Machine-learning estimates, not calculations

polar orthorhombic HfO2, Y in interstitial configuration in charge state +3 | ML-r2SCAN | migration enthalpy: 2.48 eV
LaAlO3, +2 state of interstitial Re atoms, rhombohedral | ML-predicted r2SCAN | migration barrier: 1.89 eV
InGaZnO4, Co atom at an interstitial site in charge state +3, ordered crystalline | estimated HSE06 | migration barrier: 1.09 eV
SnO [P4/nmm], Fe in interstitial configuration carrying total charge +1, tetragonal | ML-HSE06 | migration barrier: 0.52 eV
SiC, interstitial Ni atom carrying total charge +1, 3C | surrogate r2SCAN | energy barrier for diffusion (excluding formation): 1.88 eV
HfSiO4 [I41/amd], vanadium migration by the interstitial mechanism, zircon-type, charge +3 | ML-r2SCAN | migration barrier: 0.76 eV
GeO2, B in interstitial configuration with charge -1, rutile | surrogate r2SCAN | rate-limiting migration barrier: 1.55 eV
rock-salt MgO, diffusing Cr interstitials, q = 0 | ML-r2SCAN | long-range migration barrier: 0.42 eV
AlAs, +2 state of interstitially diffusing Co, zinc-blende | surrogate HSE06 | energy barrier for diffusion (excluding formation): 0.74 eV
wurtzite BeO, +1 state of Nb on the Be site paired with a Be vacancy | ML-r2SCAN | kinetic barrier to long-range diffusion: 2.69 eV
bulk 2H-MoS2, -1 state of H in interstitial configuration | estimated HSE06 | migration barrier: 0.67 eV
β-Si3N4, As_int in the +3 charge state | surrogate r2SCAN | migration enthalpy: 0.26 eV
TiO2 [I41/amd], Ru migration by the interstitial mechanism, anatase, charge +1 | ML-r2SCAN | migration barrier: 1.33 eV
Sc2O3 [Ia-3], nitrogen migration by the interstitial mechanism, bixbyite, charge -1 | surrogate HSE06 | energy barrier for diffusion (excluding formation): 1.57 eV
ZnS, Ga_i(+1), zinc-blende | ML-HSE06 | diffusion barrier: 0.93 eV
Al2O3 [R-3c], S on interstitial sites carrying total charge 0, corundum | ML-predicted r2SCAN | rate-limiting migration barrier: 1.5 eV
CdTe, B interstitial in charge state 0, zinc-blende | surrogate r2SCAN | migration energy: 0.7 eV
BN, interstitially diffusing Y [+3], hexagonal | ML-estimated r2SCAN | migration barrier: 0.77 eV
ZnO [P63mc], Nb_Zn-V_Zn pair in the -1 charge state, wurtzite | ML-predicted r2SCAN | kinetic barrier to long-range diffusion: 1.61 eV
ZrO2, Na on interstitial sites, q = +1, tetragonal | ML-estimated HSE06 | energy barrier for diffusion (excluding formation): 1.48 eV
rutile SnO2 [P4_2/mnm, no. 136], interstitial vanadium diffusion, charge state +2 | ML-predicted DFT-r2SCAN | migration barrier: 0.92 eV
CaF2 [Fm-3m], As migration by the vacancy mechanism, fluorite-type, on F's site, paired with a vacancy of F, charge -1 | ML-estimated r2SCAN | energy barrier for diffusion (excluding formation): 2.14 eV
InGaAs2 [P-4m2], H interstitial, q = -1, ordered zinc-blende | surrogate r2SCAN | migration barrier: 0.79 eV
C [Fd-3m], +4 state of Ti_i, diamond-cubic | ML-HSE06 | long-range migration barrier: 2.39 eV